Estimates from a network trained on simulations for materials that may not exist (not simulated directly).

(111) CaF$_2$ surface [Pa$\bar{3}$], from the bulk band edges by ML-r2SCAN meta-GGA -> ionisation energy 8.86 eV
Zr$_6$FeRh [I4/mmm] by ML-r2SCAN meta-GGA -> predicted E$_g$ 0.00 eV
wurtzite-stannite Cu$_2$MgSnS$_4$ by ML-r2SCAN meta-GGA -> isotopically pure average lattice thermal conductivity at 300 K (r2SCAN, BTE) 5.5 W/(m·K)
monolayer PtTe2 on Ti(11-20) by ML-r²SCAN+rVV10 with HSE06 band edges (remark: this method failed a lab check) -> φ$_{Bn}$ 1.36 eV
Sr$_{16}$Y$_5$Ru$_2$O$_{30}$ [C2] by ML-PBEsol+U (remark: without LO-TO splitting) -> highest Γ-point phonon frequency 646 1/cm
cubic Cu$_3$TaSe$_4$(100) with a ZrSi2-type HfGe$_2$(010) overlayer by ML-r²SCAN+rVV10 (remark: this method failed a lab check) -> W$_{sep}$ 1.37 J/m²
(001) ScAg$_3$ surface [Pmmn] by ML-BEEF-vdW, on RPBE's structures -> BEEF-vdW sulfur adsorption energy E$_{ads}$ -2.07 eV
Os$_3$Nb on an Al$_2$O$_3$ substrate by ML-r2SCAN meta-GGA (remark: a learned potential made the glass) -> unrelaxed work of separation 2.32 J/m²
(010) KLiSO$_4$ surface [Pna2$_1$] by ML-r2SCAN meta-GGA -> surface energy γ 0.39 J/m²
CaAg$_2$Ge [Cm] by ML-r2SCAN meta-GGA -> enthalpy of formation -0.32 eV/atom
cubic RuAl(110) contact on tetragonal Ba$_2$PbO$_4$(001) by ML-r²SCAN+rVV10 with HSE06 band edges (remark: this method failed a lab check) -> φ$_{Bn}$ -0.21 eV
Sn3Co2O3 [P42/nmc] by ML-r2SCAN meta-GGA -> bulk modulus 96 GPa
amorphous zinc gallium indium oxide (Ga/(Zn+Ga+In) = 0.29, In/(Zn+Ga+In) = 0.29) by ML-r²SCAN+rVV10 (remark: a learned potential made the glass) -> formation energy per atom (E$_{form}$) -1.75 eV/atom
SrB$_6$ [Pm$\bar{3}$m] by ML-r2SCAN meta-GGA -> predicted E$_g$ 0.00 eV
CuPd(110) on BaO-terminated BaZrO$_3$(001) (cubic perovskite type) by ML-r²SCAN+rVV10 (remark: this method failed a lab check) -> W$_{sep}$ 0.99 J/m²
Al3Re7OsPd [P-6m2] by ML-r2SCAN meta-GGA -> plasma energy 3.77 eV